cubic Na (110) on monoclinic Cu2GeSe3 (010); ML-r²SCAN+rVV10 (remark: this method failed a lab check); work of separation: 1.2 J/m²
I4/mmm Ba2ZrO4(001) on P-3m1 MgAl2C2(10-11); ML-r²SCAN+rVV10 (remark: this method failed a lab check); work of separation: 1.2 J/m²
orthorhombic TiB (001) on cubic ZrCoBi (110); ML-r²SCAN+rVV10 (remark: this method failed a lab check); work of separation: 3.3 J/m²
hexagonal CdBr2 (0001) [4H polytype] on orthorhombic CaNb2O4 (010); ML-r²SCAN+rVV10 (remark: this method failed a lab check); work of separation: 0.7 J/m²